Output of a DFT surrogate for known or invented materials:

When a-Si-Ba-O-N (cation ratio Si:Ba = 75:25, N/(N+O) = 0.39) is calculated with ML-r2SCAN+rVV10 (remark: a learned potential made the glass), the average cation coordination number is 4.88.

We ran ML-r2SCAN+rVV10 on a-Al-La-Ba-O-N (cation ratio Al:La:Ba = 70:22:8, N/(N+O) = 0.32) (remark: a learned potential made the glass) and found that its average cation coordination number is 4.90.

When a-Si-Ti-Mg-Ca-O-N (cation ratio Si:Ti:Mg:Ca = 60:21:14:5, N/(N+O) = 0.18) is calculated with ML-r2SCAN+rVV10 (remark: a learned potential made the glass), the average cation coordination number is 4.43.

We ran ML-r2SCAN+rVV10 on amorphous Hf74Nb18P8 oxynitride with 39% N (remark: a learned potential made the glass) and found that its average cation coordination number is 5.78.